Surrogate-model predictions

monoclinic HfO2 [P21/c, No. 14], (Ag_Hf–Mg_Hf) defect complex by ML-HSE06 (remark: shallow levels aren't counted) -> acceptor level (0/-) above Ev 0.84 eV
3C-SiC [F-43m], P on Si's site next to Sb on C's site by ML-predicted HSE06 (remark: shallow levels aren't counted) -> double donor level (2+/+) above Ev 1.97 eV